Q: What does ML-r2SCAN with HSE06 band edges give for a TiB2 contact on GaN(10-10) (remark: this method failed a lab check)?
A: The n-type Schottky barrier height is 0.79 eV.

Q: What does ML-r2SCAN with HSE06 band edges give for a Li contact on 4H-SiC(0001) (remark: this method failed a lab check)?
A: The n-type Schottky barrier height is 1.16 eV.

Task: estimate the ML-r2SCAN with HSE06 band edges result for a Gd contact on GaN(0001) (remark: this method failed a lab check; 4f levels left out).
Answer: n-type Schottky barrier height 0.87 eV

Task: estimate the ML-r2SCAN with HSE06 band edges result for a La2Ni3 contact on InAlAs2(110) (remark: this method failed a lab check).
Answer: n-type Schottky barrier height 0.35 eV

Task: estimate the ML-r2SCAN with HSE06 band edges result for a ZrNi contact on InAlAs2(001) (remark: this method failed a lab check).
Answer: n-type Schottky barrier height 0.44 eV

Task: estimate the ML-r2SCAN with HSE06 band edges result for a Mo3Ge contact on AlN(000-1) (remark: this method failed a lab check).
Answer: n-type Schottky barrier height 2.61 eV

Task: estimate the ML-r2SCAN with HSE06 band edges result for a TaB2 contact on α-Ga2O3(0001) (remark: this method failed a lab check).
Answer: n-type Schottky barrier height 0.54 eV

Task: estimate the ML-r2SCAN with HSE06 band edges result for a Sc5Pb3 contact on diamond(110) (remark: this method failed a lab check).
Answer: n-type Schottky barrier height 4.22 eV